Estimates, from a fitted model

ML-estimated C_44 [GPa]:
Pr2Ti2O7 [Fm-3m] is 83
B2Co2NY is 95
Rb2Pt0.96Mo0.04Br6 is 8.6
Co3Sn4Ti is 66
Pt0.2Si0.8 is 64
Yb6Co23 is 51
CGe is 178
Co0.06Zn0.94Cl2 is 8.7